BO1.09N0.27/1L WSe2 interface / ML-r2SCAN with hybrid band edges (remark: a learned potential made the glass; this method failed a lab check) / conduction band offset (barrier for electrons) 2.6 eV
Ru3Si electrode on HfO2 / ML-DFT-r2SCAN (remark: a learned potential made the glass) / work of separation with slabs frozen at the interface geometry 1.8 J/m²
Sr3HfO5 (space group Pmc21) / ML-DFT-r2SCAN / ΔHf -3.3 eV atom⁻¹
YCr2P2C (space group #123) / ML-DFT-r2SCAN / ΔHf -0.6 eV atom⁻¹
bilayer FeCl2 / ML-r2SCAN+rVV10 (remark: this method failed a lab check) / work of separation 0.21 J/m²
interface between Rh(111) and Ta3N5(110) / ML-r2SCAN+rVV10 (remark: this method failed a lab check) / work of separation 2.3 J/m²
K3RbAg8Bi4I24 (space group #2) / ML-r2SCAN+rVV10 / estimated band-gap energy 2.0 eV
CaInPS (space group R3m), C on P's site, in the growth that favours it most / ML-r2SCAN+rVV10 with HSE06 band edges (remark: further charges may be stable) / formation energy (EF = Eg/2) 2.5 eV